Q: What does ML-r²SCAN+rVV10 give for monoclinic K5ReC6N6 in C2/m?
A: The effective mass of electrons is 3.7 m₀.

Task: estimate the ML-r²SCAN+rVV10 result for Sb11H20AuClO2 in C2/c.
Answer: effective mass of electrons 0.81 m₀

Task: estimate the ML-r²SCAN+U result for Cs2VW3O12 in R-3m.
Answer: effective mass of electrons 1.50 m₀

Q: What does ML-DFT (r2SCAN) give for tetragonal RhAlMg2F10 in I-42d?
A: The effective mass of electrons is 6.5 m₀.